# Surrogate-model predictions for real and hypothetical materials

ML-r²SCAN+rVV10 run on TaOBr2 bilayer (remark: this method failed a lab check) finished: interlayer separation energy = 0.23 J/m^2